Estimated by a model fitted to DFT

According to ML-predicted r2SCAN+rVV10, a film of Pm-3m YPd3(100) on P4mm BaTiO3(100) (remark: this method failed a lab check: work of separation) has a W_sep of 3 J m-2. At the ML-predicted r2SCAN+rVV10 level, a film of Pm-3m RuAl(110) on I4/mmm CaO2(001) (remark: this method failed a lab check: work of separation) shows a W_sep of 5.6 J m-2. According to ML-predicted r2SCAN+rVV10, a film of P6/mmm TiB2(0001) on R-3m RbDyS2(0001) (remark: this method failed a lab check: work of separation) has a W_sep of 0.7 J m-2. According to ML-predicted r2SCAN+rVV10, Fm-3m Pd(110) on P31c Si3N4(10-10) (remark: this method failed a lab check: work of separation) has a W_sep of 2.6 J m-2.